Estimates from a network trained on simulations for possibly hypothetical materials

ML-r2SCAN gives monoclinic Na₃Y₂GaS₆ in C2/m a CBM effective mass of 0.55 m_0.
ML-r2SCAN gives monoclinic SrBa₂Al₂N₄ in Cm a CBM effective mass of 0.67 m_0.
ML-r2SCAN gives PrSmSiO5 in C2/c a CBM effective mass of 0.91 m_0.
ML-r2SCAN+rVV10 predicts that monoclinic CuSn₃As₄F₂₃ in C2/m has a CBM effective mass of 1.77 m_0.
ML-r2SCAN+rVV10 predicts that monoclinic TlBrF₂ in C2/m has a CBM effective mass of 0.48 m_0.
ML-r2SCAN+rVV10 gives rhombohedral Ba₇SrCu₃Sb₄Au in R3m a CBM effective mass of 0.61 m_0.
ML-r2SCAN predicts that monoclinic AgHg₄F₁₀ in C2/m has a CBM effective mass of 7.3 m_0.
ML-r2SCAN gives monoclinic Al₇₂O₇₁N₂₄S in Cm a CBM effective mass of 0.48 m_0.
ML-r2SCAN gives orthorhombic SrBiRbO₆ in Pmmn a CBM effective mass of 0.79 m_0.
ML-r2SCAN+rVV10 predicts that LiBa2AgP2 in P-6m2 has a CBM effective mass of 0.72 m_0.
ML-r2SCAN+U gives tetragonal NiCoO₂ in P4/mmm a CBM effective mass of 1.45 m_0.
ML-r2SCAN+U gives AgVTeO6 in Cc a CBM effective mass of 1.88 m_0.
ML-r2SCAN+rVV10 predicts that tetragonal MgCd₄Te₅ in I4̄m2 has a CBM effective mass of 0.125 m_0.
ML-r2SCAN gives tetragonal SrCa₂O₃ in I422 a CBM effective mass of 0.57 m_0.
ML-r2SCAN+rVV10, without spin-orbit coupling, over all directions predicts that orthorhombic Tl₂SbF₅ in Cmcm has a CBM effective mass of 0.74 m_0.
ML-r2SCAN gives Ca10N5Br4Cl in R-3m a CBM effective mass of 0.71 m_0.
ML-r2SCAN+rVV10 gives tetragonal K₆Al₃In₂Cu₃F₂₀ in I4/mmm a CBM effective mass of 1.16 m_0.
ML-r2SCAN predicts that orthorhombic Zr₂SiN₄ in Imma has a CBM effective mass of 0.43 m_0.
ML-r2SCAN+rVV10 gives rhombohedral H₂Si₄C₄O in R3̄m a CBM effective mass of 0.69 m_0.
ML-r2SCAN+rVV10 gives orthorhombic (NH₄)₂Cd₃(TeO₄)₃(OH)₂·2H₂O in Cmc2₁ a CBM effective mass of 1.15 m_0.
ML-r2SCAN predicts that monoclinic Na₃Y₂PuSe₆ in C2/m has a CBM effective mass of 17.4 m_0.
ML-r2SCAN+rVV10 predicts that orthorhombic PbOs₂O₂Cl₆ in Immm has a CBM effective mass of 0.73 m_0.
ML-r2SCAN predicts that tetragonal LiCoMo₂O₈ in I4̄ has a CBM effective mass of 8.0 m_0.
ML-r2SCAN+U predicts that V4Co2Ni3O14 in Fmmm has a CBM effective mass of 6.1 m_0.
ML-r2SCAN predicts that monoclinic Nb₂TeAs₂O₁₂ in C2/c has a CBM effective mass of 2.00 m_0.
ML-r2SCAN+rVV10 gives monoclinic Ba₄Sb₂O₉ in C2/c a CBM effective mass of 0.46 m_0.
ML-r2SCAN+rVV10 gives triclinic CuSe₄S₂Cl₂ in P1̄ a CBM effective mass of 6.7 m_0.
ML-r2SCAN+U predicts that orthorhombic CoPtGa₂O₆ in Pcca has a CBM effective mass of 1.08 m_0.
ML-r2SCAN gives monoclinic Sr₆SiGeO₁₂ in P2/c a CBM effective mass of 0.90 m_0.
ML-r2SCAN+U+rVV10 predicts that monoclinic Cs₂PuI₂Br₄ in C2/m has a CBM effective mass of 16.2 m_0.
ML-r2SCAN gives triclinic Ac₄Sn₂C₆N₄O₃ in P1̄ a CBM effective mass of 0.78 m_0.
ML-r2SCAN gives CoAuS2 in P63/mmc a CBM effective mass of 0.51 m_0.